Estimated by a model fitted to DFT

Pm-3m CoAl(110) on P-4m2 Ga2AsP(001) [zincblende (100)] was studied in estimated r²SCAN+rVV10 (remark: this method failed a lab check: work of separation), where its work of separation (WoS) equals 1.9 J/m2.

the P-3m1 CaZn2As2(0001)/Fm-3m barium telluride (100) interface was studied in estimated r²SCAN+rVV10, where its work of separation (WoS) equals 0.6 J/m2.

the P4/nmm lanthanum oxybromide (001)/R-3m KPrTe2(10-14) interface was studied in estimated r²SCAN+rVV10, where its work of separation (WoS) equals 0.3 J/m2.

Within estimated r²SCAN+rVV10, the Cmcm tantalum monoboride (111)/Cmcm YGe(010) interface is found to have a work of separation (WoS) of 3 J/m2.

the C2/m tantalum diarsenide (10-1)/Cmcm yttrium monosilicide (111) interface was studied in estimated r²SCAN+rVV10, where its work of separation (WoS) equals 1.8 J/m2.

Fm-3m Cu(100) on P63/mmc TlInS2(10-10) was studied in estimated r²SCAN+rVV10 (remark: this method failed a lab check: work of separation), where its work of separation (WoS) equals 1.2 J/m2.

the P-6m2 tungsten carbide (10-11)/P-3m1 dititanium oxide (10-10) interface was studied in estimated r²SCAN+rVV10, where its work of separation (WoS) equals 5.1 J/m2.

Within estimated r²SCAN+rVV10, the P6_3/mmc Mo2GaC(0001)/Pm-3m LaPd3(111) interface is found to have a work of separation (WoS) of 3.7 J/m2.

Within estimated r²SCAN+rVV10, the Fm-3m triiron aluminide (100)/Pnma calcium zirconate (010) interface (remark: this method failed a lab check: work of separation) is found to have a work of separation (WoS) of 1.8 J/m2.

a titanium nitride (001) coating on ζ-Fe2N-structured divanadium carbide (111) was studied in estimated r²SCAN+rVV10 (remark: this method has passed no lab check, and failed one on pairs that react), where its interfacial cleavage energy equals 3 J/m2.

the P4/nmm lead fluorobromide (001)/P4_2/m palladium sulfide (001) interface was studied in estimated r²SCAN+rVV10, where its work of separation (WoS) equals 0.3 J/m2.

Within estimated r²SCAN+rVV10, Im-3m Na(110) on P-6m2 MoP(10-10) is found to have a work of separation (WoS) of 1.7 J/m2.